{"formula": "P3221 SiO2(10-10) contacted by Pnma Ni3B(011)", "xc": "ML-r²SCAN+rVV10 with HSE06 band edges", "remark": "this method failed a lab check", "n-SBH [eV]": 3.92}
{"formula": "Fm-3m Ar(111) contacted by Pa-3 PdAs2(100)", "xc": "ML-r²SCAN+rVV10 with HSE06 band edges", "remark": "this method failed a lab check", "n-SBH [eV]": 4.23}
{"formula": "CrBi2O6", "sg": "C2/c, monoclinic", "xc": "ML-r2SCAN", "average electron effective mass [m_e]": 2.45}
{"formula": "TaMgYCaO6", "sg": "Pc, monoclinic", "case": "(010) surface", "xc": "ML-RPBE", "E_ad of S using RPBE [eV]": 0.31}
{"formula": "a-Al2O3 with a Hf3Ru overlayer, with 7 interfacial O atoms per nm²", "xc": "ML-r2SCAN", "remark": "a learned potential made the glass", "W_sep (unrelaxed) [J/m²]": 2.94}
{"formula": "Al4Ba2ScY", "sg": "Amm2, orthorhombic", "xc": "ML-r2SCAN", "bulk modulus K [GPa]": 39.5}
{"formula": "Ge34Si24Se42 glass", "xc": "ML-r²SCAN+rVV10", "remark": "a learned potential made the glass", "energy of formation [eV/atom]": -0.11}
{"formula": "Bi2ZnS4", "sg": "C2/m", "xc": "ML-HSE06", "predicted band gap [eV]": 1.90}
{"formula": "Cs2MgGeS4", "sg": "Fddd", "xc": "ML-HSE06", "predicted band gap [eV]": 3.93}
{"formula": "Pm-3m ZrRh3(111) on P6/mmm HfB2(10-11)", "xc": "ML-r²SCAN+rVV10", "remark": "this method failed a lab check", "work of separation [J/m²]": 4.56}
{"formula": "Bi4SiSe7", "sg": "P-3m1", "case": "interstitial O", "xc": "an ML model of the study of a defect (r²SCAN+rVV10, against HSE06's band edges)", "remark": "further charges may be stable", "defect formation enthalpy at mid-gap E_F under the growth conditions most favourable to the defect [eV]": 1.13}
{"formula": "Al0.5625Ga0.4375As0.5P0.5/In0.0625Al0.9375As on GaAs(001)", "xc": "ML-HSE06+SOC", "remark": "this method failed a lab check", "conduction band offset ΔE_c (positive if lower in Al0.5625Ga0.4375As0.5P0.5) [eV]": 0.04}
{"formula": "Fe4Mn2AsP", "sg": "Fm-3m, cubic", "xc": "ML-revTPSS", "predicted band gap [eV]": 0.00}
{"formula": "HgCu2O4", "sg": "P42/mmc, tetragonal", "case": "(114) surface, from the bulk band edges", "xc": "ML-r2SCAN", "IP [eV]": 6.60}
{"formula": "Al7GaCu7SiPd4", "sg": "I4/mmm, tetragonal", "xc": "ML-LDA", "bulk modulus K [GPa]": 161}
{"formula": "Pt3Sn on top of β-Ga2O3(001)", "xc": "ML-r2SCAN", "interfacial energy [J/m²]": 1.43}
{"formula": "Ga2Cr3Ag3", "sg": "C2/m, monoclinic", "xc": "ML-r2SCAN", "E_f [eV/atom]": 0.03}
{"formula": "AlC", "sg": "P42/mnm, tetragonal", "case": "(201) surface, from the bulk band edges", "xc": "ML-HSE06", "IP [eV]": 4.84}
{"formula": "61.3ZrO2-22.7Ta2O5-16SiO2 glass (mol%)", "xc": "ML-r²SCAN+rVV10", "remark": "a learned potential made the glass", "ρ [g/cc]": 6.03}
{"formula": "Ca2GeAs2", "sg": "P21/c, monoclinic", "case": "(010) surface", "xc": "ML-r²SCAN+rVV10", "surface energy σ [J/m²]": 0.79}
{"formula": "ML GaTe supported on Ti(0001)", "xc": "ML-r²SCAN+rVV10 with HSE06 band edges", "remark": "this method failed a lab check", "n-SBH [eV]": 0.67}
{"formula": "SnRb5P3", "sg": "P21/c, monoclinic", "xc": "ML-DD-r²SCANH with spin-orbit coupling", "predicted band gap [eV]": 1.92}
{"formula": "Ba2Cu3Sn5", "sg": "Ibam", "xc": "ML-r2SCAN", "predicted band gap [eV]": 0.00}
{"formula": "AlSi6P", "sg": "R3m, rhombohedral", "xc": "ML-HSE06", "optical dielectric constant": 10.4}